A fitted model's guesses (not calculations):

compound; space group; functional; formation energy per atom [eV/atom]
MgZr6Cu7; No. 82; ML-r2SCAN; -0.09
Al6Ag4SbAu4; No. 119; ML-r2SCAN; -0.20
Zn2RhMg; No. 38; ML-r2SCAN; -0.37
Sr6Mg2TiNi3; No. 65; ML-r2SCAN; 0.00
ordered RaZr0.75Ti0.25O3; No. 123; ML-HSE06; -3.28
ordered Cs0.5Li0.5AgBr2; No. 148; ML-r2SCAN+rVV10; -1.13
La2Y3Ru2; No. 15; ML-r2SCAN; -0.28
Ag16Mg7SnO32; I-4; ML-r2SCAN; -0.84
Zn3(VO4)(V2O7); P21/c; ML-HSE06; -1.98
Na2Mg3ZrCu6F27; No. 2; ML-r2SCAN; -2.66
La7YO12; No. 148; ML-r2SCAN+rVV10; -3.75
Sr2NiPtAl4; Amm2; ML-r2SCAN; -0.66